ML-r²SCAN predicts that tetragonal V4Mo8N3O21 (P-4m2) has a cell volume per atom of 11.0 Å³ per atom.
ML-r²SCAN predicts that tetragonal MnRh2B2 (I4/mmm) has a single-crystal elastic constant C12 of 180 GPa.
ML-r²SCAN shifted to the HSE06 gap + SOC predicts that hexagonal NdHBr2 (P63/mmc) has an α_dir(589 nm) of 0.0 per μm.
ML-r²SCAN predicts that orthorhombic ZnBe2Se3 (Fdd2) has an effective LO phonon energy ħω_LO of 49.1 meV.